Estimates from a network trained on simulations for materials that may not exist (not calculations).

When cubic Al3 In5 O12 (space group Ia3̄d, #230) is calculated with ML-DFT (r2SCAN), the estimated V(∂E_g^dir/∂V) is -5.22 eV.

When monoclinic F8 Ni2 Ti1 (space group C2/m, #12) is calculated with ML-DFT (r2SCAN), the estimated V(∂E_g^dir/∂V) is 0.68 eV.

We ran ML-r²SCAN+rVV10 on rhombohedral Mg1 Mo1 Se6 W1 (space group R3, #146) and found that its estimated V(∂E_g^dir/∂V) is 0.47 eV.

When monoclinic F2 H1 S1 Sb1 (space group P2₁/c, #14) is calculated with ML-r²SCAN+rVV10, the estimated V(∂E_g^dir/∂V) is 1.47 eV.

When tetragonal Na4 O16 Th1 W4 (space group I4₁/a, #88) is calculated with ML-DFT (r2SCAN), the estimated V(∂E_g^dir/∂V) is -0.16 eV.

We ran ML-r²SCAN+U on monoclinic Bi2 Co1 Mn1 O6 (space group C2/c, #15) and found that its estimated V(∂E_g^dir/∂V) is -2.06 eV.

We ran ML-DFT (r2SCAN) on tetragonal C4 K3 O18 Sc3 Sn2 (space group I4̄2d, #122) and found that its estimated V(∂E_g^dir/∂V) is -6.00 eV.

We ran ML-r²SCAN+U on Ra2CrSnO6 (space group I4/mmm) and found that its estimated V(∂E_g^dir/∂V) is 0.01 eV.